Learned estimates of DFT results for real and hypothetical materials (not calculations).

When Ra2NpCdCu2S6 (P-1) is calculated with ML-HSE06, the predicted energy gap is 1.77 eV. We ran ML-r²SCAN+rVV10 with HSE06 band edges on a rhombohedral CaCN₂(011̄2)/rhombohedral CuRhO₂(101̄4) stack and found that its barrier height for holes going from CaCN₂ to CuRhO₂ is -0.52 eV. We ran ML-HSE06 on Sb on the Sn site in chalcopyrite SnMgSb₂ (remark: further charges may be stable) and found that its E(0/+) - E_VBM is 0.79 eV. We ran ML-r²SCAN, quasi-harmonic to first order on Rh₆LaP₄ (P6̄m2) and found that its αV/3 at 300 K (r2SCAN) is 9.7 ppm/K. We ran ML-r²SCAN+rVV10 on CaTlFrBr₄ (I4mm) and found that its me* is 0.79 m0. We ran ML-r²SCAN on Hg₃CdS₄ (P4̄3m) and found that its predicted energy gap is 0.23 eV. When Tl(0001) on CaF2(111) (fluorite structure) is calculated with ML-r²SCAN+rVV10 (remark: this method failed a lab check), the work of separation (WoS) is 0.28 J m-2. We ran ML-RPBE on the (010) Pd₃WSc₂ surface (Cmmm) and found that its H adsorption energy (RPBE) is -0.48 eV.